Neural-network predictions for known or invented materials (not simulated directly):

Bi₂Al₄K₈Te₃Se₂ in P1̄, #2; ML-r²SCAN; mean lattice thermal conductivity with one isotope of each element at 300 K by the Boltzmann equation in r2SCAN: 0.53 W/(m K)